Machine-learned estimates follow: all values approximate what the named method would give, and none is a calculation or measurement. Some random noise has been added.

In the ML-r2SCAN description of an interface between VN and Si(111) containing the Pt_i defect (remark: an idealized interface), the segregation energy per dopant atom is -0.6 eV.
What does ML-HSE06 give for the pair binding strength (energy by which the neutral pair lies below its separate neutral constituents) of CaF2 with Cr occupying one Ca site sitting right next to the Ca vacancy? 6.9 eV.
The ML-HSE06 functional places the total binding energy (fully separated minus clustered, neutral charge states throughout) for a vacancy decorated with two P and one Be on adjacent substitutional sites in Ge at about 3.2 eV.
System: the Se-on-Si substitution immediately neighbouring the Fe-on-Si substitution in SiGe, ordered as zinc blende (the real alloy is random); functional: ML-HSE06; association energy (energy released on pairing, with all species neutral): about 1.8 eV.
Modelling an interface between YGa2 (relaxed from COD 1523117) and Si(111) containing an interstitial Pt atom (remark: an idealized interface) with ML-r2SCAN, one finds that the segregation energy (negative when the best interface site is more stable than a site inside the semiconductor) is about -1.85 eV.
Q: What is the ML-r2SCAN relaxed interfacial work of separation for the Au(001)/Al-ended 211 MAX-type Nb2AlC(0001) junction incorporating P at 1.08 monolayer coverage (remark: not checked against measurements)? A: 0.69 J/m².
Within the ML-r2SCAN approximation, the segregation energy (negative when the best interface site is more stable than a site inside the semiconductor) for the TiNi/SiGe(110) heterointerface hosting C occupying one Si site (remark: an idealized interface) takes the value -0.7 eV.
The ML-r2SCAN work of adhesion (energy per area to part the interface into relaxed surfaces, leaving the impurity where the energy is lower) for Au(001) bonded to TaN-ended ε-Fe2N-type Ta2N(10-11) with Zr at 11.3 atoms per nm² in between (remark: not checked against measurements) is 3.76 J/m2.
Our ML-r2SCAN+rVV10 estimate of the relaxed work of separation for Zn(0001) on scheelite-type SrMoO4(001) with C at a dose of 1.1e15 cm^-2 between them (remark: this method failed a lab check: a work of adhesion's change between two substrates) is 0.4 J/m².
For a system consisting of the Ru(0001)/LaAlO3(10-10) (rhombohedral perovskite structure) interface after the addition of 0.46 ML of C (remark: this method failed a lab check: a work of adhesion's change between two substrates), the ML-r2SCAN+rVV10 relaxed interfacial work of separation is 1.70 J/m2.
